SnICl [No. 62] was studied in ML-r2SCAN+rVV10 and r2SCAN, where its frequency of the strongest IR mode equals 59 cm^-1.
Within ML-r2SCAN+rVV10 and r2SCAN, Na2SrBr4 [P31m] is found to have a frequency of the strongest IR mode of 148 cm^-1.
NbIn4Ni8Sb3O24 [Cmcm] was studied in ML-DFT-r2SCAN, where its frequency of the strongest IR mode equals 483 cm^-1.
ZnFe(PO₄)(OH) [No. 2] was studied in ML-r2SCAN+U and HSE06, where its frequency of the strongest IR mode equals 1280 cm^-1.
CaY₂O₄ [No. 62] was studied in ML-DFT-r2SCAN, where its frequency of the strongest IR mode equals 262 cm^-1.
Within ML-DFT-r2SCAN, BiBeO₃ [No. 146] is found to have a frequency of the strongest IR mode of 490 cm^-1.
Mg2(PO4)I [P21] was studied in ML-DFT-r2SCAN, where its frequency of the strongest IR mode equals 1077 cm^-1.
Sr6SeS5 [C2/m] was studied in ML-r2SCAN+rVV10 and r2SCAN, where its frequency of the strongest IR mode equals 180 cm^-1.
Within ML-DFT-r2SCAN, LiHS2O7 [P-1] is found to have a frequency of the strongest IR mode of 2586 cm^-1.
Ba₃CaIn₂H₂O₈ [No. 6] was studied in ML-DFT-r2SCAN, where its frequency of the strongest IR mode equals 913 cm^-1.
AlVF₆ [No. 2] was studied in ML-r2SCAN+U and HSE06, where its frequency of the strongest IR mode equals 586 cm^-1.
Within ML-r2SCAN+rVV10 and r2SCAN, In₇GaSb₈ [No. 216] is found to have a frequency of the strongest IR mode of 174 cm^-1.